* trigonal BiPO4(0001) grown on tetragonal Bi2O2Se(112): ML-r2SCAN+rVV10 (remark: this method failed a lab check) separation work 0.85 J m-2
* Na2BiS3 [C2/m]: ML-DFT-r2SCAN predicted bandgap 0.51 eV
* amorphous (HfO2)0.69(TiO2)0.2(BaO)0.11: ML-r2SCAN+rVV10 (remark: a learned potential made the glass) gravimetric density 7.84 g/cm^3
* Pb2ZnSeO6 [C2/c], at 300 K: ML-DFT-r2SCAN isotopically pure lattice thermal conductivity 1.27 W/mK
* AgMg2Zn [#47]: ML-DFT-r2SCAN predicted bandgap 0.00 eV
* fcc Pt(100) grown on pyrite-type PtAs2(100): ML-r2SCAN+rVV10 (remark: this method failed a lab check) separation work 3.30 J m-2
* LaRhAl4Si2 [#166]: ML-DFT-r2SCAN predicted bandgap 0.00 eV
* Ta2B on α-Ga2O3(0001): ML-r2SCAN with HSE06 band edges (remark: this method failed a lab check) n-SBH 0.13 eV
* amorphous Si0.85Mg0.09La0.06O1.231N0.433: ML-DFT-r2SCAN (remark: a learned potential made the glass) predicted E_g (with band tails) 3.49 eV
* YAgS2 [Pnma]: ML-DFT-r2SCAN r2SCAN-BTE orientationally averaged lattice thermal conductivity at 300 K in the isotopically pure limit 1.07 W/mK
* amorphous (Ta2O5)0.408(Bi2O3)0.131(TiO2)0.231(PbO)0.231: ML-DFT-r2SCAN (remark: a learned potential made the glass) static dielectric constant ε_0 23.1
* amorphous (Al2O3)0.36(SiO2)0.529(B2O3)0.11: ML-DFT-r2SCAN (remark: a learned potential made the glass) static dielectric constant ε_0 5.58
* Ti2ZrC3 [P-3m1]: ML-DFT-PBEsol ρ(300 K) 12.4 uOhm cm
* bilayer BiSe2: ML-r2SCAN+rVV10 (remark: this method failed a lab check) interfacial work of separation 0.338 J m-2
* TiAg6Al3 (10-2) surface [#11]: ML-DFT-r2SCAN surface energy γ 1.05 J m-2
* Cr7FeO10Cl3 [P21/c]: ML-r2SCAN+U incompressibility 93 GPa
* FrVMo2O8 [#164]: ML-r2SCAN+U electron band mass 6.8 m0
* YMo2N5 [Pbam], (201) surface: ML-DFT-r2SCAN surface energy γ 1.05 J m-2
* K3CeIn2Se6 [#12]: ML-r2SCAN+rVV10 electron band mass 0.46 m0
* CaRu4Sn6 [#121]: ML-DFT-r2SCAN Drude plasma frequency 1.36 eV
* Zr2NbFe7Co2Sn (001) surface [#63]: ML-DFT-r2SCAN electron work function 4.27 eV
* C6H6BBrO2 (bromophenylboronic acid) [#2], paired Br-on-B and B-on-Br antisites, charge: 0: ML-DFT-r2SCAN total energy change on exchanging the positions of two nearby atoms 4.85 eV
* LiSr3AsO6 [#167]: ML-DFT-r2SCAN ε(0) 14.3
* TlTiWO5F [#46]: ML-DFT-r2SCAN electron band mass 2.9 m0
* Ti (titanium) [#194], La as a dilute alloying solute: ML-DFT-r2SCAN ΔH_sol (elemental solute reference) 1.86 eV
* Cs5BiHfO3 [#36]: ML-DFT-r2SCAN (remark: without LO-TO splitting) top zone-centre optical mode 656 cm^-1
* Sc8SrTe4S3 [#166]: ML-DFT-r2SCAN predicted bandgap 0.00 eV
* InSc2MnO6 [P1]: ML-r2SCAN+U and HSE06 ε(0) 16.0
* α-Pt2Si(101) grown on α-B6O(01-12): ML-r2SCAN+rVV10 (remark: this method failed a lab check) separation work 2.63 J m-2
* Ho(WO3)Cl [#62]: ML-DFT-r2SCAN hole effective mass 5.0 m0
* Hf5Ga5Rh3Au2 [P21/m]: ML-DFT-r2SCAN Drude plasma frequency 2.74 eV
* Np2OBr8 [Immm], Br on Np's site, in the growth that favours it most: ML-r2SCAN+rVV10 with HSE06 band edges (remark: further charges may be stable) defect formation energy E^f for a mid-gap Fermi level 2.40 eV